Estimated by a model fitted to DFT

According to ML-estimated HSE06, Ta on Si's site next to vanadium (V, which isn't a vacancy) on Si's site in 4H-SiC (space group P63mc) has an E$_b$ (positive means attraction) for Fermi energy at mid-gap of 0.46 eV.
According to surrogate HSE06, the ($\mathrm{Cl_{i}}$ + $\mathrm{Ag_{Si}}$) complex in diamond cubic Si (space group #227) has an E$_b$ (positive means attraction) for $\mathrm{Ag_{Si}}^{-}$ + $\mathrm{Cl_{i}}^{+}$ → ($\mathrm{Ag_{Si}}$-$\mathrm{Cl_{i}}$)$^{0}$ of 1.28 eV.
According to ML-predicted HSE06, the ($\mathrm{Fe_{i}}$ + $\mathrm{Sr_{Zr}}$) complex in monoclinic ZrO$_2$ (space group #14) has an E$_b$ (positive means attraction) for $\mathrm{Sr_{Zr}}^{2-}$ + $\mathrm{Fe_{i}}^{3+}$ → ($\mathrm{Sr_{Zr}}$-$\mathrm{Fe_{i}}$)$^{+}$ of 1.7 eV.
According to ML-HSE06, Ca on La's site next to interstitial Cr in rhombohedral LaAlO3 (space group R-3c) (remark: shallow levels aren't counted) has a (+/2+) double donor level above the valence band of 2.08 eV.
At the surrogate HSE06 level, the ($\mathrm{Ni_{Al}}$ + $\mathrm{La_{Al}}$) complex in sapphire (Al$_2$O$_3$) shows an E$_b$ (positive means attraction) for neutral defects of 0.48 eV.
At the ML-predicted HSE06 level, the ($\mathrm{Sr_{Ge}}$ + $\mathrm{Mg_{Ge}}$) complex in zinc-blende Si$_{0.5}$Ge$_{0.5}$ (an ordered alloy) shows an E$_b$ (positive means attraction) for $\mathrm{Mg_{Ge}}^{0}$ + $\mathrm{Sr_{Ge}}^{+}$ → ($\mathrm{Mg_{Ge}}$-$\mathrm{Sr_{Ge}}$)$^{+}$ of 1.29 eV.
At the ML-predicted HSE06 level, the ($\mathrm{K_{i}}$ + $\mathrm{N_{O}}$) complex in A-type La$_2$O$_3$ shows an E$_b$ (positive means attraction) for Fermi energy at the conduction band edge of 0.15 eV.
According to ML-HSE06, Te on O's site next to interstitial Cl in alpha-quartz GeO2 (space group P3121) (remark: shallow levels aren't counted) has a (3+/4+) transition level above the valence band of 0.08 eV.
According to ML-estimated HSE06, the ($\mathrm{Te_{O}}$ + $\mathrm{F_{O}}$) complex in α-quartz SiO$_2$ (space group #154) (remark: shallow levels aren't counted) has a (+/2+) double donor level below the conduction band of 6.97 eV.
At the ML-HSE06 level, the ($\mathrm{Ge_{B}}$ + $\mathrm{C_{N}}$) complex in BN (space group #216) (remark: shallow levels aren't counted) shows a (0/+) donor level above the valence band of 0.33 eV.
At the surrogate HSE06 level, the ($\mathrm{Na_{i}}$ + $\mathrm{S_{O}}$) complex in bixbyite In$_2$O$_3$ (space group #206) (remark: shallow levels aren't counted) shows a (+/3+) transition level above the valence band of 1.24 eV.
At the estimated HSE06 level, the ($\mathrm{Sn_{Al}}$ + $\mathrm{Sc_{Al}}$) complex in wurtzite AlN (space group #186) shows an E$_b$ (positive means attraction) for $\mathrm{Sc_{Al}}^{0}$ + $\mathrm{Sn_{Al}}^{-}$ → ($\mathrm{Sc_{Al}}$-$\mathrm{Sn_{Al}}$)$^{-}$ of 0.31 eV.